Rough figures, taken from calculations and perturbed at random

Crystal & Case & Method & Binding energy of the neutral pair [eV] \\
\hline
rock-salt MgO & Na at a Mg site next to a H interstitial & approximate HSE06 & 5.73 \\